Approximate values from a learned model for known or invented materials:

With ML-HSE06+SOC, we obtain for AlP0.0625Sb0.9375/Al0.5625Ga0.4375As0.6875Sb0.3125 on InP(110) (remark: this method failed a lab check) a conduction-band edge of Al₀.₅₆₂₅Ga₀.₄₃₇₅As₀.₆₈₇₅Sb₀.₃₁₂₅ above that of AlP₀.₀₆₂₅Sb₀.₉₃₇₅ of 0.11 eV. Calculations on the In₀.₃₇₅Ga₀.₆₂₅As₀.₃₇₅Sb₀.₆₂₅/Ga₀.₆₂₅In₀.₃₇₅As heterojunction, strained to InP (001) with ML-HSE06+SOC (remark: this method failed a lab check) yield a conduction-band edge of In₀.₃₇₅Ga₀.₆₂₅As above that of In₀.₃₇₅Ga₀.₆₂₅As₀.₃₇₅Sb₀.₆₂₅ of -0.38 eV.